Approximate values: calculated results with some random noise added.

This section concerns the W(Ti) alloy at 800 K, whose ΔG_seg at grain boundaries in approximate DFT (r2SCAN) is about -0.2 eV.
Applied to the Ir(In) alloy at 400 K, approximate DFT (r2SCAN) gives the ΔG_seg at grain boundaries as about -0.63 eV.
Within approximate DFT (r2SCAN), the ΔG_seg at grain boundaries for Rh in Ti at 800 K comes to -0.57 eV.
Modelling Co in Ir at 500 K with approximate DFT (r2SCAN), one finds that the ΔG_seg at grain boundaries is about -0.05 eV.
For Ag in Cu at 450 K, we find the approximate DFT (r2SCAN) ΔG_seg at grain boundaries to be -0.50 eV.
The approximate DFT (r2SCAN) value of the ΔG_seg at grain boundaries for the Rh(O) alloy at 500 K is -1.41 eV.
When the Mo(Fe) alloy at 800 K is treated with approximate DFT (r2SCAN), the ΔG_seg at grain boundaries is -0.6 eV.
Entry for the Ni(Rh) alloy at 850 K: approximate DFT (r2SCAN) ΔG_seg at grain boundaries = -0.03 eV.
With approximate DFT (r2SCAN), the ΔG_seg at grain boundaries for the Ta(Bi) alloy at 700 K is -0.7 eV.
Note on the Cu(In) alloy at 650 K: ΔG_seg at grain boundaries with approximate DFT (r2SCAN) is about -0.7 eV.
Our approximate DFT (r2SCAN) estimate of the ΔG_seg at grain boundaries for Cu in Mo at 400 K is about -1.00 eV.
In the case of Ir in Au at 700 K, the ΔG_seg at grain boundaries from approximate DFT (r2SCAN) is about 0.21 eV.
